# Estimates from a network trained on simulations (not first-principles results)

ML-HSE06+SOC predicts that the interface of Al0.0625Ga0.9375As0.5625Sb0.4375 with InxGa1−xSb (x = 0.75), (001) orientation, at the in-plane lattice constant of GaSb (remark: this method failed a lab check) has a valence-band offset (Al0.0625Ga0.9375As0.5625Sb0.4375 minus In0.75Ga0.25Sb) of -0.37 eV.
ML-HSE06+SOC predicts that In0.25Ga0.75As0.125Sb0.875/Al0.5625Ga0.4375As0.5Sb0.5 on InP(001) (remark: this method failed a lab check) has a valence-band offset (In0.25Ga0.75As0.125Sb0.875 minus Al0.5625Ga0.4375As0.5Sb0.5) of 0.73 eV.
ML-HSE06+SOC predicts that Si0.75Ge0.25/GaAs on GaAs(001) (remark: this method failed a lab check) has a valence-band offset (Si0.75Ge0.25 minus GaAs) of 0.06 eV.
ML-HSE06+SOC predicts that AlAs0.375Sb0.625/In0.0625Al0.9375As on In0.475Al0.525As(110) (remark: this method failed a lab check) has a valence-band offset (AlAs0.375Sb0.625 minus In0.0625Al0.9375As) of 0.61 eV.
ML-HSE06+SOC gives the interface of MgS1−xSex (x = 0.125) with Si, (001) orientation, at the in-plane lattice constant of GaAs (remark: this method failed a lab check) a valence-band offset (MgS0.875Se0.125 minus Si) of -2.09 eV.
ML-HSE06+SOC gives InP/In0.25Al0.75Sb on GaSb(001) (remark: this method failed a lab check) a valence-band offset (InP minus In0.25Al0.75Sb) of -0.64 eV.
ML-HSE06+SOC predicts that In0.125Ga0.875As0.4375Sb0.5625/In0.4375Al0.125Ga0.4375P on GaP0.875Sb0.125(001) (remark: this method failed a lab check) has a valence-band offset (In0.125Ga0.875As0.4375Sb0.5625 minus In0.4375Al0.125Ga0.4375P) of 1.37 eV.
ML-HSE06+SOC gives In0.25Al0.75As/AlAs on InP(001) (remark: this method failed a lab check) a valence-band offset (In0.25Al0.75As minus AlAs) of 0.06 eV.
ML-HSE06+SOC gives In0.25Ga0.75As0.1875P0.8125/In0.5625Al0.3125Ga0.125P on In0.125Ga0.875As(001) (remark: this method failed a lab check) a valence-band offset (In0.25Ga0.75As0.1875P0.8125 minus In0.5625Al0.3125Ga0.125P) of 0.36 eV.
ML-HSE06+SOC gives the interface of ZnSe with Si1−xGex (x = 0.40625), (110) orientation, at the in-plane lattice constant of GaAs0.34P0.66 (remark: this method failed a lab check) a valence-band offset (ZnSe minus Si0.59375Ge0.40625) of -1.01 eV.
ML-HSE06+SOC predicts that the interface of In0.1875Al0.25Ga0.5625As with Hg0.375Mg0.625S0.8125Te0.1875, (001) orientation, at the in-plane lattice constant of In0.5Al0.5As0.625Sb0.375 (remark: this method failed a lab check) has a valence-band offset (In0.1875Al0.25Ga0.5625As minus Hg0.375Mg0.625S0.8125Te0.1875) of 0.91 eV.
ML-HSE06+SOC gives the interface of In0.0625Ga0.9375As0.625P0.375 with AlAs1−xSbx (x = 0.125), (001) orientation, at the in-plane lattice constant of GaAs (remark: this method failed a lab check) a valence-band offset (In0.0625Ga0.9375As0.625P0.375 minus AlAs0.875Sb0.125) of 0.15 eV.
ML-HSE06+SOC predicts that the interface of InxAl1−xP (x = 0.25) with GaP, (001) orientation, at the in-plane lattice constant of GaAs (remark: this method failed a lab check) has a valence-band offset (In0.25Al0.75P minus GaP) of -0.53 eV.
ML-HSE06+SOC predicts that In0.25Ga0.75As/In0.4375Al0.25Ga0.3125As0.4375P0.5625 on Zn0.8125Cd0.1875Se(001) (remark: this method failed a lab check) has a valence-band offset (In0.25Ga0.75As minus In0.4375Al0.25Ga0.3125As0.4375P0.5625) of 0.40 eV.
ML-HSE06+SOC predicts that the interface of Si with InxAl1−xP (x = 0.0625), (001) orientation, at the in-plane lattice constant of GaP (remark: this method failed a lab check) has a valence-band offset (Si minus In0.0625Al0.9375P) of 0.67 eV.
ML-HSE06+SOC gives Zn0.875Mg0.125S0.9375Te0.0625/GaAs on GaP(110) (remark: this method failed a lab check) a valence-band offset (Zn0.875Mg0.125S0.9375Te0.0625 minus GaAs) of -1.54 eV.
ML-HSE06+SOC predicts that the interface of CdSe with In0.9375Ga0.0625As0.375P0.625, (001) orientation, at the in-plane lattice constant of InP (remark: this method failed a lab check) has a valence-band offset (CdSe minus In0.9375Ga0.0625As0.375P0.625) of -0.47 eV.
ML-HSE06+SOC gives the interface of InxGa1−xAs (x = 0.1875) with Al0.5Ga0.5As0.75P0.25, (001) orientation, at the in-plane lattice constant of GaAs (remark: this method failed a lab check) a valence-band offset (In0.1875Ga0.8125As minus Al0.5Ga0.5As0.75P0.25) of 0.45 eV.
ML-HSE06+SOC gives the interface of InxGa1−xAs (x = 0.375) with AlAs, (001) orientation, at the in-plane lattice constant of InP (remark: this method failed a lab check) a valence-band offset (In0.375Ga0.625As minus AlAs) of 0.44 eV.
ML-HSE06+SOC predicts that Hg0.5Mg0.5Se/AlSb on Zn0.75Cd0.25Te(001) (remark: this method failed a lab check) has a valence-band offset (Hg0.5Mg0.5Se minus AlSb) of -1.04 eV.
ML-HSE06+SOC gives GaP/AlAs on GaSb(001) (remark: this method failed a lab check) a valence-band offset (GaP minus AlAs) of 0.37 eV.
ML-HSE06+SOC gives the interface of AlP with Si1−xGex (x = 0.6875), (001) orientation, at the in-plane lattice constant of Ge (remark: this method failed a lab check) a valence-band offset (AlP minus Si0.3125Ge0.6875) of -1.23 eV.
ML-HSE06+SOC gives InAs0.6875P0.3125/In0.25Al0.75As0.6875Sb0.3125 on InP(001) (remark: this method failed a lab check) a valence-band offset (InAs0.6875P0.3125 minus In0.25Al0.75As0.6875Sb0.3125) of -0.04 eV.
ML-HSE06+SOC gives In0.25Al0.5625Ga0.1875As0.0625P0.9375/Ge on Ge(110) (remark: this method failed a lab check) a valence-band offset (In0.25Al0.5625Ga0.1875As0.0625P0.9375 minus Ge) of -1.33 eV.
ML-HSE06+SOC gives the interface of Ga with Si1−xGex (x = 0.96875), (110) orientation, at the in-plane lattice constant of Si (remark: this method failed a lab check) a valence-band offset (Ga minus Si0.03125Ge0.96875) of -0.29 eV.
ML-HSE06+SOC gives the interface of InxAl1−xAs (x = 0.375) with In0.5Al0.0625Ga0.4375As, (001) orientation, at the in-plane lattice constant of InAs (remark: this method failed a lab check) a valence-band offset (In0.375Al0.625As minus In0.5Al0.0625Ga0.4375As) of -0.23 eV.
ML-HSE06+SOC gives In0.0625Ga0.9375As/In0.625Al0.375P on Si(001) (remark: this method failed a lab check) a valence-band offset (In0.0625Ga0.9375As minus In0.625Al0.375P) of 0.64 eV.
ML-HSE06+SOC predicts that the interface of Si1−xGex (x = 0.34375) with AlAs, (001) orientation, at the in-plane lattice constant of GaAs (remark: this method failed a lab check) has a valence-band offset (Si0.65625Ge0.34375 minus AlAs) of 0.71 eV.
ML-HSE06+SOC predicts that the interface of In0.375Ga0.625As0.6875Sb0.3125 with InxAl1−xSb (x = 0.375), (110) orientation, at the in-plane lattice constant of GaSb (remark: this method failed a lab check) has a valence-band offset (In0.375Ga0.625As0.6875Sb0.3125 minus In0.375Al0.625Sb) of -0.16 eV.
ML-HSE06+SOC predicts that In0.8125Ga0.1875As0.6875P0.3125/In0.0625Al0.8125Ga0.125As0.625Sb0.375 on InP(001) (remark: this method failed a lab check) has a valence-band offset (In0.8125Ga0.1875As0.6875P0.3125 minus In0.0625Al0.8125Ga0.125As0.625Sb0.375) of -0.07 eV.
ML-HSE06+SOC gives the interface of AlSb with GaAs, (001) orientation, at the in-plane lattice constant of InP (remark: this method failed a lab check) a valence-band offset (AlSb minus GaAs) of 0.25 eV.
ML-HSE06+SOC gives the interface of InxGa1−xAs (x = 0.5625) with InxGa1−xSb (x = 0.25), (001) orientation, at the in-plane lattice constant of In0.8125Ga0.1875As (remark: this method failed a lab check) a valence-band offset (In0.5625Ga0.4375As minus In0.25Ga0.75Sb) of -0.72 eV.